Rough figures, taken from calculations and perturbed at random

crystal; symmetry; case; theory; remark; result
diamond cubic Si; Fd-3m; Al on Si's site next to Au on Si's site; approximate HSE06; -; binding energy of the complex for Al_{Si}⁻ + Au_{Si}⁺ ⇌ (Al_{Si}-Au_{Si})⁰ (positive means attraction) 1.31 eV
monoclinic ZrO2; P21/c; Y on Zr's site next to a vacancy of O; approximate HSE06; -; binding energy of the complex for neutral pair from neutral constituents (positive means attraction) 3.73 eV
alpha-quartz SiO2; P3221; C_{O}-F_{i} pair; approximate HSE06; "C_O–F_i can rearrange into a lower defect; F_i can rearrange into a lower defect"; binding energy of the complex for C_{O}²⁺ + F_{i}⁻ ⇌ (C_{O}-F_{i})⁺ (positive means attraction) 5.06 eV
2H-MoS2; P63/mmc; W_{Mo}-H_{i} pair; approximate HSE06; -; binding energy of the complex for W_{Mo}⁰ + H_{i}⁰ ⇌ (W_{Mo}-H_{i})⁰ (positive means attraction) -0.19 eV
hexagonal La2O3; P-3m1; Hf on La's site next to interstitial O; approximate HSE06; -; binding energy of the complex for Hf_{La}⁺ + O_{i}⁰ ⇌ (Hf_{La}-O_{i})⁺ (positive means attraction) 0.14 eV
wurtzite AlN; -; B_{Al}-Hf_{Al} pair; approximate HSE06; -; binding energy of the complex for Fermi energy at the valence band edge (positive means attraction) -0.17 eV
diamond-cubic Ge; Fd-3m; S on Ge's site next to a vacancy of Ge; approximate HSE06; -; binding energy of the complex for S_{Ge}⁺ + V_{Ge}⁻ ⇌ (S_{Ge}-V_{Ge})⁰ (positive means attraction) 2.37 eV
zinc-blende CdTe; -; In_{Cd}-V_{Te} pair; approximate HSE06; -; binding energy of the complex for In_{Cd}⁺ + V_{Te}⁰ ⇌ (In_{Cd}-V_{Te})⁺ (positive means attraction) 0.69 eV
β-Ga2O3; C2/m; Fe on Ga's site next to S on O's site; approximate HSE06; -; binding energy of the complex for neutral pair from neutral constituents (positive means attraction) 0.91 eV
4H-SiC; P63mc; P on Si's site next to interstitial F; approximate HSE06; -; binding energy of the complex for Fermi energy at mid-gap (positive means attraction) 0.42 eV
anatase (TiO2); -; F_{O}-V_{Ti} pair; approximate HSE06; "the host may rearrange around F_O–v_Ti(+1); the host may rearrange around v_Ti(0)"; binding energy of the complex for F_{O}⁺ + V_{Ti}⁰ ⇌ (F_{O}-V_{Ti})⁺ (positive means attraction) 0.12 eV
alpha-Al2O3; R-3c; Ca on Al's site next to La on Al's site; approximate HSE06; -; binding energy of the complex for Ca_{Al}⁰ + La_{Al}⁰ ⇌ (Ca_{Al}-La_{Al})⁰ (positive means attraction) 0.98 eV
rhombohedral LaAlO3; R-3c; Ca on La's site next to F on O's site; approximate HSE06; -; binding energy of the complex for Fermi energy at the valence band edge (positive means attraction) 0.17 eV
monoclinic HfO2; P21/c; C_{O}-F_{i} pair; approximate HSE06; "C_O–F_i(+1) can rearrange into a lower defect; C_O–F_i can rearrange into a lower defect; F_i can rearrange into a lower defect"; binding energy of the complex for C_{O}²⁺ + F_{i}⁻ ⇌ (C_{O}-F_{i})⁺ (positive means attraction) 2.37 eV
ordered Hf0.5Zr0.5O2; Pc; Sr_{Hf}-Ti_{Hf} pair, an ordered alloy; approximate HSE06; the host may rearrange around Sr_Hf–Ti_Hf(0); binding energy of the complex for Sr_{Hf}⁰ + Ti_{Hf}⁰ ⇌ (Sr_{Hf}-Ti_{Hf})⁰ (positive means attraction) 1.2 eV
rutile SnO2; P42/mnm; Ga on Sn's site next to Ga on Sn's site; approximate HSE06; -; binding energy of the complex for Ga_{Sn}⁻ + Ga_{Sn}⁻ ⇌ (Ga_{Sn}-Ga_{Sn})²⁻ (positive means attraction) -0.2 eV